| formula | functional | valence offset (film less substrate) [eV] |
|---|---|---|
| SnSe(100) [Pnma] on Ca3SnO(110) | ML-r2SCAN+rVV10 with HSE06 band edges | -1.51 |